Within ML-DFT (r2SCAN), Sr4Te3 [Pm-3m, No. 221] is found to have a bulk modulus B0 of 30.6 GPa. Within ML-DFT (r2SCAN), Rh2IrCrV4 [Cm, No. 8] is found to have a bulk modulus B0 of 212 GPa. Within ML-DFT (r2SCAN), Y2BiSbO7 [Pmc21] is found to have a bulk modulus B0 of 140 GPa. Within ML-DFT-PBEsol, Ti4InN5 [P2/m, No. 10] is found to have a bulk modulus B0 of 219 GPa.